Approximate values: calculated results with some random noise added.

For a system consisting of a Sc-site vacancy next to an interstitial H atom in C-type Sc<sub>2</sub>O<sub>3</sub>, the approximate PBE0 binding energy (positive if bound) for V<sub>Sc</sub><sup>-</sup> + H<sub>i</sub><sup>+</sup> -> (V<sub>Sc</sub>-H<sub>i</sub>)<sup>0</sup> is about 1.52 eV.
Density functional theory with approximate DFT-r2SCAN puts the segregation energy from bulk Ge for Ge on (001)-oriented Si<sub>0.25</sub>Ge<sub>0.75</sub> with Al occupying Ge or Si lattice sites at the interface (1.59 x 10^14 cm^-2) (remark: the alloy is an ordered stand-in) at 0.05 eV.
At the approximate DFT-HSE06 level, the binding energy (positive if bound) for neutral defects for Ga on Ge's site next to P on Ge's site in diamond-cubic Ge (Fd-3m) is 1.27 eV.
Entry for a BiOI/GeI<sub>2</sub> heterobilayer: approximate r²SCAN+rVV10 with HSE06 band edges band offset CBM(BiOI) − CBM(GeI<sub>2</sub>) = about -1.30 eV.
Note on Si-site Hf next to an interstitial Li atom in quartz (SiO<sub>2</sub>) (P3<sub>2</sub>21): binding energy (positive if bound) for neutral defects with approximate DFT-HSE06 is 1.2 eV.
In approximate r²SCAN (VASP, on a learned potential's structure, coarse mesh), the per-defect segregation energy associated with a Σ19(116) grain boundary in W with Cl in hole 1 and Cl in hole 2 and its tight atom taken out is -3.53 eV.
The energy change on moving the impurity from the main interface site to a substitutional site in the silicon interior obtained with approximate DFT-r2SCAN for the Si<sub>0.5</sub>Ge<sub>0.5</sub>/Si(110) heterojunction with Ga on an interfacial Ge or Si site (1.19 x 10^14 cm^-2) (remark: the alloy is an ordered stand-in) is about 0.2 eV.
For N-site C next to Si-site Ge in beta-Si<sub>3</sub>N<sub>4</sub> (P6<sub>3</sub>/m), the binding energy (positive if bound) for C<sub>N</sub><sup>+</sup> + Ge<sub>Si</sub><sup>0</sup> -> (C<sub>N</sub>-Ge<sub>Si</sub>)<sup>+</sup> at the approximate DFT-HSE06 level of theory is about 0.63 eV.
For Si-site vanadium next to an interstitial F atom in 4H-SiC, the binding energy (positive if bound) for neutral defects expected from approximate DFT-HSE06 is 2.6 eV.
Applied to Ga-site Ca next to Ga-site Hf in β-Ga<sub>2</sub>O<sub>3</sub>, approximate DFT-HSE06 gives the binding energy (positive if bound) for neutral defects as about 3.4 eV.
